{"formula": "CaGe/In2AsP(001)", "xc": "ML-r2SCAN with HSE06 band edges", "remark": "this method failed a lab check", "n-type barrier height [eV]": -0.4}
{"formula": "Nd3AgYSe7(10-10) surface", "sg": "No. 173", "xc": "ML-RPBE", "E_ads(H) from RPBE [eV]": -0.3}